{"formula": "BaCa₂As₂", "sg": "Pnma, #62", "case": "neutral vacant barium site (VBa), Ba-rich", "xc": "ML-r2SCAN", "E_form [eV]": 4.4}
{"formula": "Ca₁₁LaCd₁₀Sb₉Se₉", "sg": "Cm, #8", "case": "neutral vacant selenium site (VSe), Se-rich", "xc": "ML-r2SCAN+rVV10", "E_form [eV]": 5.0}
{"formula": "Mg₂TiO₄", "sg": "Fd-3m, #227", "case": "neutral vacant oxygen site (VO), O-rich", "xc": "ML-r2SCAN", "E_form [eV]": 6.9}
{"formula": "SrMgZnF₆", "sg": "P-31c, #163", "case": "neutral vacant magnesium site (VMg), Mg-rich", "xc": "ML-r2SCAN", "E_form [eV]": 12.9}
{"formula": "CaRhAu₂", "sg": "Pnma, #62", "case": "neutral vacant gold site (VAu), Au-rich", "xc": "ML-r2SCAN", "E_form [eV]": 1.1}
{"formula": "Hf₅S₂N₃", "sg": "R-3m, #166", "case": "neutral vacant nitrogen site (VN), N-rich", "xc": "ML-r2SCAN", "E_form [eV]": 3.2}
{"formula": "Fe₁₁Ge₈", "sg": "Pnma, #62", "case": "neutral vacant iron site (VFe), Fe-rich", "xc": "ML-r2SCAN", "E_form [eV]": 0.4}
{"formula": "CaLa₄Al₆O₁₆", "sg": "C2, #5", "case": "neutral vacant oxygen site (VO), O-rich", "xc": "ML-r2SCAN", "E_form [eV]": 6.5}
{"formula": "Bi₂OS₂", "sg": "P2₁/c, #14", "case": "neutral vacant oxygen site (VO), O-rich", "xc": "ML-r2SCAN", "E_form [eV]": 3.4}
{"formula": "NaCaTa₂O₆", "sg": "R32, #155", "case": "neutral vacant oxygen site (VO), O-rich", "xc": "ML-r2SCAN", "E_form [eV]": 6.9}
{"formula": "Sr3Ca9La4Nb12O48", "sg": "Pnn2", "case": "neutral La vacancy, La-rich", "xc": "ML-r2SCAN", "E_form [eV]": 13.3}
{"formula": "CaCuTa2O7", "sg": "P21/c", "case": "neutral Ta vacancy, Ta-rich", "xc": "ML-r2SCAN", "E_form [eV]": 14.6}